Machine-learning estimates, not calculations

At the surrogate r2SCAN+rVV10 level, InGaO<sub>3</sub>(0001) covered by LaInO<sub>3</sub>(001) shows a work of separation W<sub>sep</sub> of 2.2 J m⁻². At the surrogate r2SCAN+rVV10 level, Fd-3m ZrW2(100) on P4/mmm FePt(100) shows a work of separation W<sub>sep</sub> of 5.1 J m⁻². According to surrogate r2SCAN+rVV10, K<sub>2</sub>SnCl<sub>6</sub>(110) covered by KNdTe<sub>2</sub>(10-14) has a work of separation W<sub>sep</sub> of 0.3 J m⁻². At the surrogate r2SCAN+rVV10 level, Ti<sub>3</sub>InN(100) covered by Y<sub>2</sub>C<sub>3</sub>(100) shows a work of separation W<sub>sep</sub> of 3 J m⁻². At the surrogate r2SCAN+rVV10 level, Na(110) on Ca-ended CaSnO3(010) (orthorhombic perovskite structure) (remark: this method failed a lab check: a work of adhesion's change between two substrates) shows a work of separation W<sub>sep</sub> of 0.7 J m⁻². At the surrogate r2SCAN+rVV10 level, Pnma PdSi(111) on P63/mmc Dy(0001) shows a work of separation W<sub>sep</sub> of 3.3 J m⁻². According to surrogate r2SCAN+rVV10, CaI<sub>2</sub>(0001) covered by CaF<sub>2</sub>(111) has a work of separation W<sub>sep</sub> of 0.2 J m⁻². At the surrogate r2SCAN+rVV10 level, Ru(10-10) covered by Nb<sub>2</sub>GaC(0001) shows a work of separation W<sub>sep</sub> of 5.9 J m⁻². According to surrogate r2SCAN+rVV10, Ta<sub>4</sub>AlC<sub>3</sub>(0001) covered by Fe(110) has a work of separation W<sub>sep</sub> of 5 J m⁻². According to surrogate r2SCAN+rVV10, MoSe<sub>2</sub>(0001) covered by ZrNi<sub>3</sub>(0001) (remark: this method failed a lab check: work of separation) has a work of separation W<sub>sep</sub> of 1.1 J m⁻². At the surrogate r2SCAN+rVV10 level, Bi<sub>2</sub>MgO<sub>6</sub>(110) covered by TbVO<sub>4</sub>(100) shows a work of separation W<sub>sep</sub> of 1.2 J m⁻². According to surrogate r2SCAN+rVV10, K(110) deposited on BaO(110) (remark: this method failed a lab check: a work of adhesion's change between two substrates) has a work of separation W<sub>sep</sub> of 0.6 J m⁻². At the surrogate r2SCAN+rVV10 level, Rh(111) covered by V<sub>5</sub>Si<sub>3</sub>(101) shows a work of separation W<sub>sep</sub> of 5.5 J m⁻². At the surrogate r2SCAN+rVV10 level, cubic TaN(100) covered by LaPb<sub>3</sub>(100) shows a work of separation W<sub>sep</sub> of 1.3 J m⁻². According to surrogate r2SCAN+rVV10, P63/mmc La(0001) on Pm-3m NbIr3(111) has a work of separation W<sub>sep</sub> of 3.7 J m⁻². According to surrogate r2SCAN+rVV10, Ta<sub>3</sub>B<sub>2</sub>(100) covered by Tb(0001) has a work of separation W<sub>sep</sub> of 3.9 J m⁻². According to surrogate r2SCAN+rVV10, Sr<sub>3</sub>As<sub>4</sub>(110) covered by MoN(10-10) (remark: this method failed a lab check: work of separation) has a work of separation W<sub>sep</sub> of 1.5 J m⁻². According to surrogate r2SCAN+rVV10, Fe(110) deposited on C54-type TiSi<sub>2</sub>(111) (remark: this method has passed no lab check, and failed one on pairs that react) has a work of separation W<sub>sep</sub> of 4.1 J m⁻². At the surrogate r2SCAN+rVV10 level, Cu(001) deposited on VB(101) (remark: this method has passed no lab check, and failed one on pairs that react) shows a work of separation W<sub>sep</sub> of 3.5 J m⁻². According to surrogate r2SCAN+rVV10, Mg<sub>2</sub>Si(110) covered by LaCuO<sub>3</sub>(10-14) (remark: this method failed a lab check: work of separation) has a work of separation W<sub>sep</sub> of 3.6 J m⁻². At the surrogate r2SCAN+rVV10 level, Fm-3m TaC(100) on Fm-3m Yb(111) shows a work of separation W<sub>sep</sub> of 2.2 J m⁻². According to surrogate r2SCAN+rVV10, Na(110) covered by NiAl(110) has a work of separation W<sub>sep</sub> of 1.3 J m⁻². At the surrogate r2SCAN+rVV10 level, Ho(10-10) covered by MnAs(10-10) shows a work of separation W<sub>sep</sub> of 3.1 J m⁻². According to surrogate r2SCAN+rVV10, I41/amd YSi2(001) on P6/mmm LaZn5(0001) has a work of separation W<sub>sep</sub> of 2.4 J m⁻².